amorphous SiO2/HfO2 with an oxide layer of 75% Li and 25% La by ML-r2SCAN meta-GGA (remark: a learned potential made the glass; this method failed a lab check; the HfO2 is largely crystalline) → threshold shift -0.836 V
NiAl(110) on TiO2-ended SrTiO3(001) (cubic perovskite structure) by ML-r2SCAN+rVV10 with HSE06 band edges → electron barrier 0.16 eV
a-As0.84Si0.16 by ML-r2SCAN+D3 (remark: a learned potential made the glass) → formation energy -0.06 eV/atom
lead pyrotantalate (C2/c), (100) surface plane by ML-r2SCAN+rVV10 → ionization potential 5.24 eV
amorphous silicon lanthanum yttrium oxynitride (La/(Si+La+Y) = 0.12, Y/(Si+La+Y) = 0.12, N/(N+O) = 0.36) by an ML model of a learned potential → density 3.52 g/cm³
amorphous SiO2/HfO2 with an oxide layer of 75% Ho and 25% Eu by ML-r2SCAN meta-GGA (remark: a learned potential made the glass; this method failed a lab check; the HfO2 is largely crystalline) → threshold shift -0.374 V
TaS2/single-layer HfSe2 junction by ML-r2SCAN+rVV10 with HSE06 band edges (remark: this method failed a lab check) → electron barrier 1.14 eV
YAl(BO3)2 (R-3) by ML-r2SCAN meta-GGA (remark: without LO-TO splitting) → highest zone-center phonon 1264 cm-1
MgWO4·H2O (P-1), W on the Mg site by ML-HSE06 hybrid DFT (remark: further charges may be stable) → transition level above valence band (+1/0) 5.19 eV
C(0001) [P6_3/mmc]/BAs(100) [F-43m] by ML-r2SCAN+rVV10 with HSE06 band edges (remark: this method failed a lab check) → electron barrier 1.11 eV
Sc3Ag2In (P4/mmm), (110) surface plane by ML-r2SCAN meta-GGA → surface energy 1.19 J/m2
O-terminated diamond(110)/TaGe2 interface by ML-r2SCAN meta-GGA → interface energy -0.95 J/m²
Zn0.125Mg0.875S0.875Te0.125/In0.25Al0.1875Ga0.5625As0.6875Sb0.3125 heterojunction grown on AlAs0.875Sb0.125(001) by ML-HSE06 + SOC (remark: this method failed a lab check) → hole barrier from the first layer into the second -1.97 eV
Sr2CaIn2O6 (Pnma), (021) surface plane by ML-r2SCAN meta-GGA → surface energy 1.19 J/m2
CdSb2 (I4_122), missing Cd atom by ML-HSE06 hybrid DFT (remark: further charges may be stable) → transition level above valence band (0/-1) 0.07 eV
In5Pd3Pt3 (Cmcm) by ML-PBEsol + SOC → resistivity at 300 K 15.5 μΩ cm
CuAl2SbO6 (P63/mcm), Sb on Al's site, in the growth that favours it most by ML-r2SCAN with HSE06 band edges (remark: further charges may be stable) → formation energy with Fermi level in mid gap 2.04 eV
MgSSe (Se content 75%)/In0.5Al0.5As0.625Sb0.375 heterojunction grown on AlP0.1875Sb0.8125(110) by ML-HSE06 + SOC (remark: this method failed a lab check) → electron barrier from the first layer into the second -0.25 eV
crystalline HfWC2 on amorphous HfSiO4 by ML-r2SCAN meta-GGA (remark: a learned potential made the glass) → unrelaxed work of separation 1.34 J/m²
ScIr3Sb2 (P6/mmm) by ML-r2SCAN meta-GGA → shear modulus 67 GPa
amorphous Se nitride by ML-r2SCAN meta-GGA (remark: a learned potential made the glass) → static dielectric constant 7.9
Rb2NaInSb2 (Cmce) by ML-HSE06 hybrid DFT → estimated band gap 1.19 eV
α-Ga2O3(11-20)/Rh2Ge interface by ML-r2SCAN with HSE06 band edges (remark: this method failed a lab check) → electron barrier 0.97 eV
C10H21NO7Zn (P-1) by ML-HSE06 hybrid DFT → estimated band gap 6.13 eV
amorphous Zn0.6Ho0.4O1.2 on Ga2AsSb by ML-r2SCAN with hybrid band edges (remark: a learned potential made the glass; this method failed a lab check; 4f levels left out) → electron barrier 0.95 eV
BAs(001)/YS interface by ML-r2SCAN with HSE06 band edges (remark: this method failed a lab check) → electron barrier 1.69 eV
Ti2Ir8Si (P4/mmm), (001) surface plane by ML-r2SCAN meta-GGA → surface energy 2.45 J/m2
IrN2O7 (P1) by ML-r2SCAN+rVV10 → formation energy -0.37 eV/atom
a-Ge0.44S0.23Se0.21Te0.12 by ML-r2SCAN+rVV10 (remark: a learned potential made the glass) → Young's modulus 26.5 GPa
YAu3S3 (Im-3) by ML-G0W0 with spin-orbit coupling → estimated band gap 2.19 eV
N-terminated diamond(111)/NiB interface by ML-r2SCAN with HSE06 band edges (remark: this method failed a lab check) → electron barrier 1.10 eV
Ti5CoSn3 (P-6), (20-21) surface plane by an ML model of the study of adsorption in HSE06 (starting from r2SCAN+rVV10's structures) → adsorption energy of CO by HSE06 -2.72 eV